# Machine-learning estimates for real and hypothetical materials (not simulated directly)

We ran an ML model of a learned potential on amorphous As58Al42 oxynitride with 23% N and found that its density is 3.69 g cm⁻³. When the (0001) surface of Ta2OsN [P-6m2] is calculated with ML-r2SCAN, the surface energy σ is 2.49 J/m2. We ran ML-r2SCAN with hybrid band edges on amorphous La0.6Be0.4O1.3 on a gallium nitride substrate (remark: a learned potential made the glass; this method failed a lab check) and found that its conduction band offset (insulator relative to the semiconductor) is 1.86 eV. We ran ML-r2SCAN on AlCaMoNaO6 [P4_2/mmc] and found that its predicted band gap Eg is 2.05 eV. When TiCu2Al on gallium nitride (0001) is calculated with ML-r2SCAN with HSE06 band edges (remark: this method failed a lab check), the electron injection barrier is 0.60 eV. We ran ML-HSE06 on RbIrTeO6 [P-31c] and found that its predicted band gap Eg is 1.51 eV. We ran ML-r2SCAN+rVV10 on a neutral Y vacancy defect (Vac_Y) in yttrium selenide YSe [Fm-3m] (Y-rich growth conditions) and found that its formation enthalpy is 0.41 eV. We ran ML-r2SCAN+rVV10 on a cubic hafnium oxide (110)/hexagonal cadmium bromide (0001) [4H polytype] stack (remark: this method failed a lab check) and found that its work of separation W_sep is 0.34 J/m2. We ran ML-r2SCAN+rVV10 on Ga2MgO4Se2W [P3m1] and found that its G-modulus is 39.4 GPa. We ran ML-r2SCAN on 69.3GeO2·17Ta2O5·13.7Al2O3 glass (remark: a learned potential made the glass) and found that its predicted gap with tail states is 3.77 eV. When CaPdCu2Si [Imm2] is calculated with ML-r2SCAN, the unscreened plasma frequency is 5.42 eV. When the interface of La0.5Bi0.5LuO3 with barium titanate, strained to PrScO3 (001) is calculated with an ML model of a dielectric-dependent hybrid + spin-orbit coupling (remark: this method failed a lab check), the conduction band offset (second layer relative to the first layer) is -1.58 eV. When a Cu vacancy defect (Vac_Cu) in copper cadmium tin telluride Cu2CdSnTe4 [I-42m] is calculated with ML-r2SCAN+rVV10 with HSE06 band edges (remark: further charges may be stable), the (0/1-) charge transition level above the VBM is 0.03 eV. We ran ML-r2SCAN with HSE06 band edges on La at the Sr position (La_Sr) in strontium manganese sulfide Sr2MnS3 [Pnma] (under the most favorable growth conditions for the defect) (remark: further charges may be stable) and found that its defect formation energy E^f for a mid-gap Fermi level is -0.35 eV. When intermetallic Ba2ZnIn3(11-1) surface [Cm] is calculated with ML-r2SCAN+rVV10, the surface energy σ is 0.66 J/m2. We ran ML-r2SCAN on intermetallic Mo2Zn3Al3 [P4/mmm] and found that its bulk modulus K is 148 GPa. We ran ML-r2SCAN+rVV10 on monolayer tin selenide/molybdenum (100) and found that its work of separation without relaxation is 4.35 J/m2. We ran ML-r2SCAN0 on the bismuth osmium oxide Bi12OsO20 [I23] and found that its ε(0) is 37.6. When Pt15Si2V [I4/mmm] is calculated with ML-r2SCAN, the unscreened plasma frequency is 4.06 eV. We ran ML-r2SCAN on Ba3ZnB5O10(PO4) [Pmn21] (remark: without LO-TO splitting) and found that its highest Γ-point phonon frequency is 1462 cm-1. We ran ML-r2SCAN on WGe2 on GaN(000-1) and found that its interface energy E_int is 1.85 J/m2. We ran ML-r2SCAN+rVV10 with HSE06 band edges on hafnium oxide (010) (Pbca) covered by cubic VIr3 (110) (remark: this method failed a lab check) and found that its electron injection barrier is 2.06 eV. When the interface of In0.5Ga0.5As0.9375Sb0.0625 with In0.1875Ga0.8125As0.1875Sb0.8125, strained to InAs (110) is calculated with ML-HSE06 + spin-orbit coupling (remark: this method failed a lab check), the valence band offset (first layer relative to the second layer) is -0.37 eV. When Ni6Au3Ga2 [P-1] is calculated with ML-r2SCAN, the unscreened plasma frequency is 3.98 eV. We ran ML-HSE06 on intermetallic BaPdGa3 [Cmcm] and found that its predicted band gap Eg is 0.00 eV. When a tetragonal pentatungsten trisilicide (110)/cubic zinc telluride (110) stack is calculated with ML-r2SCAN+rVV10 (remark: this method failed a lab check), the work of separation W_sep is 1.66 J/m2. When the interface of In0.1875Al0.6875Ga0.125As with Al0.875Ga0.125Sb, strained to In0.9375Ga0.0625As (110) is calculated with ML-HSE06 + spin-orbit coupling (remark: this method failed a lab check), the conduction band offset (second layer relative to the first layer) is 0.61 eV. We ran an ML model of a dielectric-dependent hybrid + spin-orbit coupling on the interface of lead metastannate with PbHf0.25Ge0.75O3, strained to KNbO3 (001) (remark: this method failed a lab check) and found that its conduction band offset (second layer relative to the first layer) is 0.06 eV. We ran ML-r2SCAN on CaFe2O4 [I41/a] and found that its high-frequency dielectric constant is 5.12. When intermetallic TaCo2Cu [Fm-3m] is calculated with ML-r2SCAN, the predicted band gap Eg is 0.00 eV. When monolayer platinum diselenide/AuIn2 (111) is calculated with ML-r2SCAN+rVV10 with HSE06 band edges (remark: this method failed a lab check), the electron injection barrier is 0.75 eV. When the barium cadmium oxide Ba2CdO3 [C2/c] is calculated with ML-r2SCAN, the me* is 0.41 m_e.